Estimates, from a fitted model

# ML-estimated band gap [electronvolts]; ML-estimated melting temperature T_m [kelvins]
Pr1 Sc3 Te6 = 0.41 1645
Fe1.33Sb0.67O4 = 2.08 1650
cesium vanadium silver sulfide CsVAg2S4 = 1.59 1030
cadmium tin nitride CdSnN2 = 0.89 1454
BaW0.04Mo0.96O4 = 4.37 1755
Sr2.4Ba0.6Se3ClO8 = 4.53 1220
Al0.1Cd0.82Sb0.18Te0.9 = 1.23 1064
Hg0.88In0.12Te = 0.28 851
Ga3Sb8 = 0.39 713
Se6 Si1 Sr1 Yb2 = 1.66 1468
Na2PCuO4F = 3.22 1190
Sb2PbS0.3O5.7 = 3.49 1124
Ge0.93Sn0.07S = 1.53 829
Ag9 Cs4 S12 Si4 = 2.88 1017
Si0.73Ge0.27C (F-43m) = 2.59 2564
Lu2N0.03O2.97 = 5.54 2676
Cs1 O12 S2 Ta3 = 3.94 1344
cobalt nickel titanium oxide Co0.89Ni0.11TiO3 (R-3) = 2.21 1773
copper iridium platinum selenide CuIr1.21Pt0.79Se4 = 0.47 1213
mercury cadmium telluride Hg0.02Cd0.98Te = 1.37 1289
Ge0.95Ti0.05O2 = 4.53 1379
Cl6 Li2 Se1 = 2.86 598
Cs4CaS0.2Se3.8HN0.5 = 1.76 830
calcium gallium indium sulfide Ca0.422Ga0.2891In0.1239S = 3.15 1335
Bi3Rh2Cl3O6 = 1.60 1123
Ga0.8Sb1.2Te0.3 = 0.43 838
SbSi7 = 0.83 1281
O11 P2 Sr1 Ta2 = 4.05 1719
Ge0.95S0.05Te = 0.68 834
calcium lead oxide CaPbO3 = 2.32 1709
C1 Fe2 N3 Sr2 = 0.89 1471
CdTe0.5O0.5 = 1.06 1192